{"formula": "Ba3Cu2Al7", "sg": "R-3m", "case": "Cu–Al exchange defect, charge: 0", "xc": "ML-r²SCAN", "formation energy of a close antisite pair [eV]": 0.30}
{"formula": "Ca2MnWO6", "sg": "Fm-3m", "case": "Mn and W on each other's sites, charge: 0", "xc": "ML-r2SCAN+U", "formation energy of a close antisite pair [eV]": 2.63}
{"formula": "InAl4Sb5", "sg": "Imm2", "case": "Al–In exchange defect, charge: 0", "xc": "ML-r2SCAN+rVV10", "formation energy of a close antisite pair [eV]": -0.03}
{"formula": "MgMn4S8", "sg": "R-3m", "case": "Mg–Mn exchange defect, charge: 0", "xc": "ML-r²SCAN", "formation energy of a close antisite pair [eV]": 0.06}
{"formula": "Ga5O6(BO3)", "sg": "Cmc21", "case": "Ga and B on each other's sites, charge: 0", "xc": "ML-r²SCAN", "formation energy of a close antisite pair [eV]": 1.91}
{"formula": "IrSiAs", "sg": "Pmn2_1", "case": "As–Ir exchange defect, charge: 0", "xc": "ML-r²SCAN", "formation energy of a close antisite pair [eV]": 4.13}
{"formula": "strontium metaphosphate (SrP2O6)", "sg": "P2_1/c", "case": "P–Sr exchange defect, charge: 0", "xc": "ML-r²SCAN", "formation energy of a close antisite pair [eV]": 6.72}
{"formula": "Fe3Ge", "sg": "P6_3/mmc", "case": "Fe–Ge exchange defect, charge: 0", "xc": "ML-r²SCAN", "formation energy of a close antisite pair [eV]": 1.63}
{"formula": "Ca3SrTi4O12", "sg": "I4mm", "case": "Ca–Sr exchange defect, charge: 0", "xc": "ML-r²SCAN", "formation energy of a close antisite pair [eV]": 0.03}
{"formula": "Ba2CuRuSe6", "sg": "P2_1/c", "case": "Ba–Cu exchange defect, charge: 0", "xc": "ML-r²SCAN", "formation energy of a close antisite pair [eV]": 2.78}
{"formula": "BiGa4Sb5", "sg": "Imm2", "case": "Ga and Bi on each other's sites, charge: 0", "xc": "ML-r2SCAN+rVV10", "formation energy of a close antisite pair [eV]": -0.07}
{"formula": "Ba2Mg3IrGe4", "sg": "P-4m2", "case": "Ir–Ge exchange defect, charge: 0", "xc": "ML-r²SCAN", "formation energy of a close antisite pair [eV]": 0.38}
{"formula": "manganese silicide (MnSi)", "sg": "P2_13", "case": "Mn–Si exchange defect, charge: 0", "xc": "ML-r²SCAN", "formation energy of a close antisite pair [eV]": 2.73}
{"formula": "Y2Pa2ZnCuTe10", "sg": "P2_1/c", "case": "Cu–Zn exchange defect, charge: 0", "xc": "ML-r2SCAN+rVV10", "formation energy of a close antisite pair [eV]": 0.16}
{"formula": "KNaLiAs", "sg": "R3m", "case": "Na and Li on each other's sites, charge: 0", "xc": "ML-r²SCAN", "formation energy of a close antisite pair [eV]": 0.15}
{"formula": "Sc4TaN4", "sg": "I4/m", "case": "Ta–Sc exchange defect, charge: 0", "xc": "ML-r²SCAN", "formation energy of a close antisite pair [eV]": 0.79}
{"formula": "Mn2Ga3AlO8", "sg": "R-3m", "case": "Mn and Ga on each other's sites, charge: 0", "xc": "ML-r2SCAN+U", "formation energy of a close antisite pair [eV]": 0.67}
{"formula": "YCdInS4", "sg": "Imma", "case": "In–Y exchange defect, charge: 0", "xc": "ML-r²SCAN", "formation energy of a close antisite pair [eV]": -0.19}
{"formula": "Li3ErSb2", "sg": "P-3m1", "case": "Li–Er exchange defect, charge: 0", "xc": "ML-r²SCAN", "formation energy of a close antisite pair [eV]": 1.49}
{"formula": "NiGaGe", "sg": "R-3m", "case": "Ga and Ni on each other's sites, charge: 0", "xc": "ML-r²SCAN", "formation energy of a close antisite pair [eV]": 1.55}
{"formula": "ThRu2P2", "sg": "Pnma", "case": "Ru and P on each other's sites, charge: 0", "xc": "ML-r2SCAN+rVV10", "formation energy of a close antisite pair [eV]": 3.41}
{"formula": "Na6NpO6", "sg": "R-3", "case": "Na–Np exchange defect, charge: 0", "xc": "ML-r²SCAN", "formation energy of a close antisite pair [eV]": 4.06}
{"formula": "IrSbSe", "sg": "P213", "case": "Sb and Se on each other's sites, charge: 0", "xc": "ML-r²SCAN", "formation energy of a close antisite pair [eV]": 1.06}
{"formula": "Ag3Al", "sg": "I4/mmm", "case": "Ag–Al exchange defect, charge: 0", "xc": "ML-r²SCAN", "formation energy of a close antisite pair [eV]": 0.11}
{"formula": "AgZn2AlSe4", "sg": "I-42m", "case": "Ag–Zn exchange defect, charge: 0", "xc": "ML-r²SCAN", "formation energy of a close antisite pair [eV]": 0.36}
{"formula": "Ba3Sr2Zn10Cu3Ag2", "sg": "P-6m2", "case": "Cu–Zn exchange defect, charge: 0", "xc": "ML-r²SCAN", "formation energy of a close antisite pair [eV]": -0.17}
{"formula": "Y2BiO2", "sg": "I4/mmm", "case": "Bi–Y exchange defect, charge: 0", "xc": "ML-r²SCAN", "formation energy of a close antisite pair [eV]": 8.23}
{"formula": "Mo4V2Si5", "sg": "Ibam", "case": "Mo and V on each other's sites, charge: 0", "xc": "ML-r²SCAN", "formation energy of a close antisite pair [eV]": 0.16}
{"formula": "SrAl2Si2", "sg": "P-3m1", "case": "Al–Si exchange defect, charge: 0", "xc": "ML-r²SCAN", "formation energy of a close antisite pair [eV]": 1.88}
{"formula": "K2CaThS4", "sg": "P2/m", "case": "K and S on each other's sites, charge: 0", "xc": "ML-r²SCAN", "formation energy of a close antisite pair [eV]": 5.52}
{"formula": "Ca2AuGa7", "sg": "P-4m2", "case": "Au and Ga on each other's sites, charge: 0", "xc": "ML-r²SCAN", "formation energy of a close antisite pair [eV]": -0.01}
{"formula": "SrIrCu2", "sg": "R-3m", "case": "Sr–Ir exchange defect, charge: 0", "xc": "ML-r²SCAN", "formation energy of a close antisite pair [eV]": 3.75}